Properties predicted by machine learning for real and hypothetical materials (not first-principles results).

1. amorphous germanium-tellurium-sulfur (22 at.% Ge, 76 at.% Te and 2 at.% S): ML-r2SCAN+D3 (remark: a learned potential made the glass) E_form 0.07 eV/atom
2. RbLuMnTe3 (space group Cmcm): ML-r2SCAN+rVV10 predicted electronic band gap 1.66 eV
3. KYHfS4 (space group Pmma): ML-r2SCAN+rVV10 incompressibility 39.3 GPa
4. amorphous As22Se55S23: an ML model of a learned potential mass per unit volume 3.71 g/cm³
5. Ag2(PtCl6)Cl2 (space group P-3m1): ML-r2SCAN formation enthalpy -0.57 eV/atom
6. Pm-3m ScPd3(111) on Pmc21 InGaN2(010) [wurtzite (10-10)]: ML-r2SCAN+rVV10 (remark: this method failed a lab check) interfacial work of separation 2.70 J m-2
7. In0.25Ga0.75As/Al0.625Ga0.375As0.875Sb0.125 heterojunction on a (001) InP substrate: ML-HSE06+SOC (remark: this method failed a lab check) conduction-band offset (second layer minus the first layer) 0.72 eV
8. AlNi4Si (space group Pmc21, No. 26): ML-r2SCAN formation enthalpy -0.51 eV/atom
9. BaAg2GeS4 (space group I222), (010) surface: ML-r2SCAN+rVV10 ionization potential (IP) 5.44 eV
10. V2CdO4 (space group I41/a, No. 88), (110) surface plane, from the bulk band edges: ML-HSE06 ionization potential (IP) 5.15 eV
11. In0.6875Ga0.3125As0.5P0.5/Al0.3125Ga0.6875As0.75Sb0.25 heterojunction on a (001) AlP substrate: ML-HSE06+SOC (remark: this method failed a lab check) valence-band offset (first layer minus the second layer) -0.31 eV
12. a-Ti33.3Si2.9O46.6N17.2: ML-r2SCAN with HSE06's shift (remark: a learned potential made the glass; this method failed a lab check) predicted Tauc gap 3.23 eV
13. Ca2RbBr5 (space group Pmm2, No. 25): ML-HSE06 predicted electronic band gap 5.53 eV
14. Ga2Se2S (space group I41md, No. 109), Se-site N: ML-HSE06 (remark: further charges may be stable) acceptor ionization energy (0/-) 0.84 eV
15. MnSn3O5 (space group P21, No. 4), (101) surface plane: ML-r2SCAN ionization potential (IP) 4.65 eV
16. NaRbGeO3 (space group Pna21, No. 33), (110) surface plane, from the bulk band edges: ML-HSE06 ionization potential (IP) 5.23 eV